Estimates for ideal, clean interfaces

R-3 Pd20Te7(11-20) on R-3m Bi2Te3(0001) by ML-estimated r2SCAN+rVV10 (remark: this method failed a lab check: work of separation) => work of separation 0.82 J/m^2
Pm-3n V3Sn(110) on P-3m1 Ti2O(10-10) by ML-estimated r2SCAN+rVV10 => work of separation 5.06 J/m^2
Pm-3m FeCo(110) on Cmce KO(111) by ML-estimated r2SCAN+rVV10 (remark: this method failed a lab check: work of separation) => work of separation 0.59 J/m^2
CrB₄(001) [Pnnm] on a LiTl(110) [Pm3̄m] substrate by ML-estimated r2SCAN+rVV10 => work of separation 1.87 J/m^2
Cu₃Ge(001) [Pmmn] on a ZnGeO₃(0001) [R3̄] substrate by ML-estimated r2SCAN+rVV10 (remark: this method failed a lab check: work of separation) => work of separation 1.21 J/m^2
TaRu(110) [P4/mmm] on a Cs₂P₃(111) [Fmmm] substrate by ML-estimated r2SCAN+rVV10 (remark: this method failed a lab check: work of separation) => work of separation 1.89 J/m^2
Ru(0001) [P6₃/mmc] on a PdHg(101) [P4/mmm] substrate by ML-estimated r2SCAN+rVV10 => work of separation 3 J/m^2
La(0001) [P6₃/mmc] on a ZrSi(111) [Cmcm] substrate by ML-estimated r2SCAN+rVV10 => work of separation 2.39 J/m^2
SrRuO₃(100) [Pnma] on a CuAu₃(110) [Pm3̄m] substrate by ML-estimated r2SCAN+rVV10 => work of separation 1.77 J/m^2
Sc(0001)/fluorite-type NiSi₂(111) by ML-estimated r2SCAN+rVV10 (remark: this method has passed no lab check, and failed one on pairs that react) => work of separation 3.45 J/m^2
Dy(101̄0) [P6₃/mmc] on a PtIn₂(111) [Fm3̄m] substrate by ML-estimated r2SCAN+rVV10 => work of separation 2.38 J/m^2
YPd₃(110) [Pm3̄m] on an YScO₃(001) [Pnma] substrate by ML-estimated r2SCAN+rVV10 (remark: this method failed a lab check: work of separation) => work of separation 2.05 J/m^2